ML-r2SCAN gives indium in copper at 900 K a free energy of segregation to grain boundaries of -0.54 eV.